Surrogate-model predictions

{"compound": "zinc-blende SiGe", "system": "As on Si's site next to interstitial Fe, an ordered alloy", "method": "ML-HSE06", "defect-pair binding energy for As_Si(+1) + Fe_i(0) → As_Si–Fe_i(+1) [eV]": 0.03}
{"compound": "alpha-quartz GeO2", "system": "complex of P substituting for Ge and one I atom in place of a host O atom at nearest-neighbour separation", "method": "ML-predicted HSE06", "pair binding energy at total charge 0 [eV]": 2.06}
{"compound": "ZrSiO4", "space_group": "I41/amd", "system": "Ca_Zr-Nb_Si pair", "method": "ML-HSE06", "binding energy (positive if they attract) (Ca_Zr(-2) + Nb_Si(0) → Ca_Zr–Nb_Si(-2)) [eV]": 0.23}
{"compound": "diamond (C)", "system": "1NN complex of substitutional Ga on the C site with a single Au atom replacing C", "method": "ML-predicted HSE06", "neutral complex dissociation energy [eV]": 4.11}
{"compound": "Ge-I", "system": "Ti on Ge's site next to interstitial Ni", "method": "ML-predicted HSE06", "binding energy for Ti_Ge(0) + Ni_i(0) → Ti_Ge–Ni_i(0) [eV]": 0.19}
{"compound": "cubic GaP", "system": "F substituting for P next to interstitial Mn", "method": "ML-HSE06", "binding energy (positive if they attract) (between neutral defects) [eV]": 1.25}
{"compound": "monoclinic HfO2", "space_group": "P21/c", "system": "nearest-neighbour pair of As substituting for Hf and the Ca-on-Hf substitution", "method": "estimated HSE06", "binding energy (positive if they attract) (Fermi level at mid-gap) [eV]": 0.89}
{"compound": "ZB InP", "system": "complex of yttrium in place of one indium atom and an indium vacancy", "method": "ML-predicted HSE06", "energy gain upon Y_In(0) + v_In(-1) → Y_In–v_In(-1) [eV]": 0.25}
{"compound": "HfZrO4", "space_group": "Pc", "system": "first-neighbour pair formed by a single I atom replacing O and substitutional W on the Hf site, an ordered alloy", "method": "estimated HSE06", "association energy for I_O(-1) + W_Hf(-1) → I_O–W_Hf(-2) [eV]": 1.67}
{"compound": "4H-SiC", "space_group": "P63mc", "system": "H substituting for Si in the first coordination shell of one Sc atom in place of a host Si atom", "method": "ML-predicted HSE06", "binding energy associated with H_Si(-3) + Sc_Si(-1) → H_Si–Sc_Si(-4) [eV]": -0.55}
{"compound": "β-Si3N4", "system": "Zr at a site normally held by Si and the B-on-Si substitution on neighbouring sites", "method": "ML-estimated HSE06", "binding energy (positive if they attract) (B_Si(0) + Zr_Si(0) → B_Si–Zr_Si(0)) [eV]": 0.45}
{"compound": "theta-Al2O3", "space_group": "C2/m", "system": "nearest-neighbor pair of Sn at an Al site and Sc in place of one Al atom", "method": "estimated HSE06", "complex binding energy with E_F at the conduction band's bottom [eV]": 0.28}
{"compound": "bixbyite In2O3", "system": "Ba_In-Te_O complex", "method": "ML-HSE06", "reaction energy gain for Ba_In(-1) + Te_O(0) → Ba_In–Te_O(-1) [eV]": 0.32}
{"compound": "rutile (TiO2)", "system": "nearest-neighbour pair of Cl at an interstitial site and one H atom in an interstitial position", "method": "surrogate HSE06", "binding energy associated with Cl_i(-1) + H_i(+1) → Cl_i–H_i(0) [eV]": 0.33}
{"compound": "wurtzite GaN", "system": "interstitial lithium paired with an extra, interstitial oxygen atom", "method": "ML-HSE06", "reaction energy gain for Li_i(+1) + O_i(-2) → Li_i–O_i(-1) [eV]": 1.5}
{"compound": "diamond cubic Si", "space_group": "Fd-3m", "system": "Si vacancy and one Ni atom in place of a host Si atom side by side", "method": "estimated HSE06", "charge-neutral pair binding energy [eV]": 2.81}